Task: estimate the ML-r²SCAN+rVV10 result for Co3 Rb1 Sn3 (P6₃/m, No. 176).
Answer: Poisson ratio (ν) 0.253

Q: What does ML-r2SCAN give for As2 Mn1 Y1 (Cmcm, No. 63)?
A: The Poisson ratio (ν) is 0.279.